Surrogate-model predictions

crystal & functional & remark & work of separation [J/m²] \\
\hline
rhombohedral double perovskite Ba₂BiSbO₆ (112̄0)/tetragonal AlInAs₂ (112) [zincblende (110)] & ML-predicted r2SCAN+rVV10 & - & 1.13 \\
Fe2P-type Pd₂Si (101̄0)/tetragonal MoO₂ (100) & ML-predicted r2SCAN+rVV10 & - & 1.33 \\
anosovite-type Ta₃N₅ (110)/orthorhombic Bi₂SiO₅ (100) & ML-predicted r2SCAN+rVV10 & - & 1.72 \\
tetragonal Hf₂Si (101)/Cu3Au-type HfIr₃ (110) & ML-predicted r2SCAN+rVV10 & - & 5.62 \\
Im-3m Li(110) on F-43m LiZnP(110) & ML-predicted r2SCAN+rVV10 & this method failed a lab check: work of separation & 1.1 \\
cubic BaO (100)/tetragonal Ba₂CaWO₆ (001) & ML-predicted r2SCAN+rVV10 & - & 0.96 \\
orthorhombic Pd₂B (101)/cubic HgF₂ (110) & ML-predicted r2SCAN+rVV10 & this method failed a lab check: work of separation & 1.13 \\
orthorhombic PtSi (101)/α-BaCu₂Se₂ (101) & ML-predicted r2SCAN+rVV10 & this method failed a lab check: work of separation & 1.5 \\
R-3m Ba2NF(0001) on I41/amd YPO4(100) & ML-predicted r2SCAN+rVV10 & - & 0.96 \\
tetragonal MnF₂ (101)/orthorhombic LaBO₃ (011) & ML-predicted r2SCAN+rVV10 & - & 0.83 \\
cubic YB₆ (111)/rhombohedral Ga₂O₃ (0001) & ML-predicted r2SCAN+rVV10 & this method failed a lab check: work of separation & 1.52 \\
cubic ScB₁₂ (111)/hexagonal CdSe (0001)A & ML-predicted r2SCAN+rVV10 & this method failed a lab check: work of separation & 1.16 \\
Pm-3m Cu3Au(100) on Fm-3m HfO2(110) & ML-predicted r2SCAN+rVV10 & this method failed a lab check: work of separation & 1.43 \\
Pnnm RuAs2(010) on I41/a CaZnF4(101) & ML-predicted r2SCAN+rVV10 & - & 0.72 \\
P6/mmm LaCu2(10-11) on I4/mmm ZrH2(112) & ML-predicted r2SCAN+rVV10 & - & 1.82 \\
C49 ZrSi₂ (010)/orthorhombic CsO (011) & ML-predicted r2SCAN+rVV10 & this method failed a lab check: work of separation & 0.51 \\
tetragonal InGaP₂ (001) [zincblende (100)]/defect chalcopyrite ZnIn₂Se₄ (100) & ML-predicted r2SCAN+rVV10 & - & 0.85 \\
orthorhombic Sr₃As₄ (110)/monoclinic GaTe (201̄) & ML-predicted r2SCAN+rVV10 & - & 0.35 \\
Zr (0001) in contact with SrO (001) & ML-predicted r2SCAN+rVV10 & this method failed a lab check: a work of adhesion's change between two substrates & 1.43 \\
P6/mmm SrAg5(0001) on Fd-3m YNi2(111) & ML-predicted r2SCAN+rVV10 & - & 2.31 \\
Pm-3m K3AuO(100) on I4/mmm BaO2(110) & ML-predicted r2SCAN+rVV10 & - & 0.3 \\
orthorhombic WTe₂ (001)/hexagonal SrPd₅ (0001) & ML-predicted r2SCAN+rVV10 & - & 1.51 \\
β-Co (111)/columbite-type MgNb₂O₆ (100) & ML-predicted r2SCAN+rVV10 & this method failed a lab check: work of separation & 0.7 \\
Cu3Au-type NbIr₃ (100)/Cu3Au-type VIr₃ (111) & ML-predicted r2SCAN+rVV10 & - & 5.73 \\
rhombohedral RbTmS₂ (101̄4)/tetragonal BaTe₃ (100) & ML-predicted r2SCAN+rVV10 & - & 0.43 \\
hexagonal Ru₇B₃ (0001)/cubic BaF₂ (111) & ML-predicted r2SCAN+rVV10 & this method failed a lab check: work of separation & 1.02 \\
P6/mmm AlB2(10-12) on I4/mmm TiAl3(001) & ML-predicted r2SCAN+rVV10 & - & 3.47 \\
D8m W₅Si₃ (100)/hexagonal CdS (112̄0) & ML-predicted r2SCAN+rVV10 & this method failed a lab check: work of separation & 1.53 \\
orthorhombic Ni₂Si (100)/rhombohedral MgAl₂Se₄ (0001) & ML-predicted r2SCAN+rVV10 & this method failed a lab check: work of separation & 1.22 \\
MgCu2-type YPt₂ (110)/α-CaF₂ (110) & ML-predicted r2SCAN+rVV10 & this method failed a lab check: work of separation & 0.98 \\
C11b TaNi₂ (001)/tetragonal AgAlS₂ (110) & ML-predicted r2SCAN+rVV10 & this method failed a lab check: work of separation & 2.32 \\
hexagonal VP (101̄0)/half-Heusler TaRuSb (100) & ML-predicted r2SCAN+rVV10 & this method failed a lab check: work of separation & 2.82 \\